Rough figures, taken from calculations and perturbed at random

## 4H-SiC, B_Si-C_i pair
approximate HSE06 results
transition level above valence band (+1/0): 1.96 eV

## α-Al2O3, 1NN complex of a single O interstitial with Ga occupying one Al site
approximate HSE06 results
binding energy (positive if they attract) (between neutral defects): -0.14 eV